Machine-learning estimates, not calculations

ML-r2SCAN+rVV10 predicts that HfW2 (100) on a SrRuO3 (010) substrate has an ideal work of separation (W_sep) of 5.77 J/m². ML-r2SCAN+rVV10 gives Pm-3m ZrRu(110) on P-421c Pd4Se(100) an ideal work of separation (W_sep) of 4.25 J/m². ML-r2SCAN+rVV10 predicts that Y2C (10-14) on a Mo5Ge3 (110) substrate has an ideal work of separation (W_sep) of 2.63 J/m². ML-r2SCAN+rVV10 predicts that AlTi4N3 (0001) on an orthorhombic CsPbBr3 (010) substrate (remark: this method failed a lab check: work of separation) has an ideal work of separation (W_sep) of 2.01 J/m². ML-r2SCAN+rVV10 predicts that RuO2 (110) on a K2PdCl4 (001) substrate (remark: this method failed a lab check: work of separation) has an ideal work of separation (W_sep) of 0.32 J/m². ML-r2SCAN+rVV10 predicts that Ac (111) on a Sr2Si (100) substrate (remark: this method failed a lab check: work of separation) has an ideal work of separation (W_sep) of 0.85 J/m². ML-r2SCAN+rVV10 predicts that NbB (111) on a BaMg2Bi2 (10-11) substrate (remark: this method failed a lab check: work of separation) has an ideal work of separation (W_sep) of 1.63 J/m². ML-r2SCAN+rVV10 predicts that LiGa (111) on a PtSe2 (0001) substrate has an ideal work of separation (W_sep) of 0.76 J/m². ML-r2SCAN+rVV10 gives RuAl (110) on an YAg (110) substrate an ideal work of separation (W_sep) of 3.28 J/m². ML-r2SCAN+rVV10 predicts that Ag2BaSnS4 (010) on an AlP (111)B substrate has an ideal work of separation (W_sep) of 1.46 J/m². ML-r2SCAN+rVV10 predicts that In (110) on an Y2C (10-14) substrate has an ideal work of separation (W_sep) of 1.81 J/m². ML-r2SCAN+rVV10 gives fcc Co (100) on a SrSnO3 (010) substrate (remark: this method failed a lab check: work of separation) an ideal work of separation (W_sep) of 2.22 J/m². ML-r2SCAN+rVV10 gives PtSn (10-11) on an YbHg (100) substrate an ideal work of separation (W_sep) of 3.19 J/m². ML-r2SCAN+rVV10 predicts that Cu6Sn5 (001) on a KPrO2 (10-14) substrate (remark: this method failed a lab check: work of separation) has an ideal work of separation (W_sep) of 0.8 J/m². ML-r2SCAN+rVV10 gives ZrH2 (112) on a FeRh (100) substrate an ideal work of separation (W_sep) of 2.97 J/m². ML-r2SCAN+rVV10 gives RuO2 (100) on an InGaSb2 (001) [zincblende (100)] substrate (remark: this method failed a lab check: work of separation) an ideal work of separation (W_sep) of 1.15 J/m².